Estimates, from a fitted model

For each compound: ML-estimated band gap energy [eV]; ML-estimated highest zone-center phonon frequency [cm⁻¹]; ML-estimated melting point [K]
Ag2Dy3CsTeS8 = 1.84, 370, 1258
Er4Te3S4 = 1.48, 290, 1730
NaAsP2S6 = 2.54, 580, 671
Cs2RbRh(CN)6 = 6.45, 2200, 609
BaNb2Al4V2S17 = 1.50, 560, 1214
strontium mercury chromium oxide Sr0.7Hg0.3CrO4 = 2.26, 950, 1220
Mn3EuCs3B4O19 = 1.65, 1300, 973
ordered MgAs0.125P0.875 = 1.47, 400, 1410
Cl3CPb0.95Sr0.05O7 = 4.41, 1500, 464
Nd3Os2O10 = 0.50, 770, 1834
zinc manganese telluride Zn0.8Mn0.2Te = 2.26, 210, 1312
strontium indium gallium arsenide Sr3In0.06Ga0.94As3 = 1.05, 240, 1542
Cs2SeBr6 = 2.19, 220, 899
Ag2Se0.85O0.15 = 0.56, 310, 1064
Sr2ScV0.4As0.6O6 = 3.05, 860, 1970
Cs2Te4Zn3 = 2.71, 200, 1161